Machine-learning estimates, not calculations

CuPd(110) bonded to α-cristobalite-structured SiO<sub>2</sub>(101) / surrogate r2SCAN+rVV10 (remark: this method failed a lab check: a work of adhesion's change between two substrates) / work of separation 0.35 J/m2
YOF(01-12) [R-3m] on CdTe(110) [F-43m] / surrogate r2SCAN+rVV10 / work of separation 0.4 J/m2
Au(111) bonded to TaC(001) / surrogate r2SCAN+rVV10 (remark: this method has passed no lab check, and failed one on pairs that react) / work of separation 1.83 J/m2
TiC(100) [Fm-3m] on PdGa(100) [P2<sub>1</sub>3] / surrogate r2SCAN+rVV10 / work of separation 1.96 J/m2
MgV<sub>2</sub>O<sub>6</sub>(001) [C2/m] on Si<sub>2</sub>CN<sub>4</sub>(100) [Aea2] / surrogate r2SCAN+rVV10 / work of separation 1.03 J/m2
Cs(100) [Im-3m] on Ba<sub>2</sub>ZnN<sub>2</sub>(101) [I4/mmm] / surrogate r2SCAN+rVV10 (remark: this method failed a lab check: work of separation) / work of separation 0.51 J/m2
NiAs(10-11) [P6<sub>3</sub>/mmc] on Ti<sub>3</sub>Al(10-10) [P6<sub>3</sub>/mmc] / surrogate r2SCAN+rVV10 / work of separation 3.97 J/m2
Be(0001) bonded to NiGe(210) / surrogate r2SCAN+rVV10 (remark: this method has passed no lab check, and failed one on pairs that react) / work of separation 2.66 J/m2
Ti(10-10) [P6<sub>3</sub>/mmc] on Fe<sub>3</sub>C(010) [Pnma] / surrogate r2SCAN+rVV10 / work of separation 4.76 J/m2
Co(111) [Fm-3m] on CrB(111) [Cmcm] / surrogate r2SCAN+rVV10 / work of separation 4.47 J/m2
AgMg(110) on N-ended TaN(10−12) (tungsten carbide structure) / surrogate r2SCAN+rVV10 (remark: this method has passed no lab check, and failed one on pairs that react) / work of separation 2.15 J/m2
P4/mbm Mo3B2(100) on I-4 ZnAl2Te4(100) / surrogate r2SCAN+rVV10 (remark: this method failed a lab check: work of separation) / work of separation 1.87 J/m2
ZrSi<sub>2</sub>(001) [Cmcm] on Pr<sub>2</sub>O<sub>2</sub>S(0001) [P-3m1] / surrogate r2SCAN+rVV10 (remark: this method failed a lab check: work of separation) / work of separation 1.23 J/m2
C2/m Nb6C5(11-1) on Im-3m Cs(110) / surrogate r2SCAN+rVV10 / work of separation 0.99 J/m2
Co<sub>2</sub>Si(001) [Pnma] on MoSe<sub>2</sub>(0001) [P6<sub>3</sub>/mmc] / surrogate r2SCAN+rVV10 (remark: this method failed a lab check: work of separation) / work of separation 0.87 J/m2
YB<sub>2</sub>(10-10) [P6/mmm] on NdHg(100) [Pm-3m] / surrogate r2SCAN+rVV10 / work of separation 3.9 J/m2
Pd<sub>5</sub>B<sub>2</sub>(100) [C2/c] on Ta<sub>2</sub>C(10-10) [P-3m1] / surrogate r2SCAN+rVV10 / work of separation 4.9 J/m2
IrO<sub>2</sub>(100) [P4<sub>2</sub>/mnm] on MoO<sub>2</sub>(010) [P2<sub>1</sub>/c] / surrogate r2SCAN+rVV10 / work of separation 1.17 J/m2
Ce(001) bonded to Si<sub>2</sub>N<sub>2</sub>O(010) / surrogate r2SCAN+rVV10 (remark: this method failed its lab check) / work of separation 2.68 J/m2
Au(111) bonded to Pd<sub>2</sub>Si(10−11) / surrogate r2SCAN+rVV10 (remark: this method has passed no lab check, and failed one on pairs that react) / work of separation 2.27 J/m2
Pm-3m HoHg(110) on I41/a BaMoO4(101) / surrogate r2SCAN+rVV10 (remark: this method failed a lab check: work of separation) / work of separation 1.37 J/m2
TiAl(101) bonded to ScPO<sub>4</sub>(100) / surrogate r2SCAN+rVV10 (remark: this method failed a lab check: a work of adhesion's change between two substrates) / work of separation 0.88 J/m2
Pt(111) bonded to NiSi(210) / surrogate r2SCAN+rVV10 (remark: this method has passed no lab check, and failed one on pairs that react) / work of separation 3.96 J/m2
Pm-3m LaPb3(100) on Fm-3m Ac(111) / surrogate r2SCAN+rVV10 / work of separation 1.81 J/m2